## Sc₈ZnHgSe₁₀ (F222, #22)
ML-DFT-HSE06 results
predicted band gap: 0.05 eV

## La₂NbB₃ (Fmmm, #69)
ML-DFT-r2SCAN results
Drude plasma energy ħΩ_p: 3.27 eV

## Tm₂Al₃VWO₁₂ (P-1, #2)
ML-r2SCAN+U results
K0: 209 GPa

## bilayer Ta2PtS6
ML-r2SCAN+rVV10 results
remark: this method failed a lab check
work of separation W_sep: 0.342 J/m²